Estimates for ideal, clean interfaces

Calculations on Fm-3m Cu(100) on P42/mnm CoF2(100) with ML-r2SCAN+rVV10 (remark: this method failed a lab check: work of separation) yield a work of separation of 0.75 J/m².
Calculations on Mg(0001) deposited on Mo2N(001) (anti-anatase structure) with ML-r2SCAN+rVV10 (remark: this method has passed no lab check, and failed one on pairs that react) yield a work of separation of 2.43 J/m².
Calculations on Sr(001) deposited on NiSi2(111) (fluorite structure) with ML-r2SCAN+rVV10 (remark: this method has passed no lab check, and failed one on pairs that react) yield a work of separation of 1.85 J/m².
With ML-r2SCAN+rVV10, we obtain for P63/mmc Zr(0001) on R-3m RbLuO2(0001) (remark: this method failed a lab check: work of separation) a work of separation of 0.47 J/m².
With ML-r2SCAN+rVV10, we obtain for P-3m1 CaZn2As2(10-11) on P-3m1 CaMg2Sb2(0001) a work of separation of 0.8 J/m².
Calculations on monoclinic MnPS3(001) with a tetragonal NbBO4(110) overlayer with ML-r2SCAN+rVV10 yield a work of separation of 0.21 J/m².
Calculations on orthorhombic ZnSiN2(100) with a rhombohedral RbYS2(10-11) overlayer with ML-r2SCAN+rVV10 yield a work of separation of 0.58 J/m².
Calculations on I-42d ZnSiAs2(100) on Fd-3m Ge(100) with ML-r2SCAN+rVV10 yield a work of separation of 1.34 J/m².
With ML-r2SCAN+rVV10, we obtain for cubic Ir(100) with a tetragonal Ba2Nb5O9(001) overlayer a work of separation of 2.67 J/m².
Calculations on F-43m BeSe(110) on P42/nmc HfO2(001) with ML-r2SCAN+rVV10 yield a work of separation of 1.41 J/m².
Calculations on CuZn(110) deposited on OsB2(110) (ruthenium diboride structure) with ML-r2SCAN+rVV10 (remark: this method has passed no lab check, and failed one on pairs that react) yield a work of separation of 3.02 J/m².
With ML-r2SCAN+rVV10, we obtain for tetragonal BaCu2O2(100) with a hexagonal LiNbO2(0001) overlayer a work of separation of 1.36 J/m².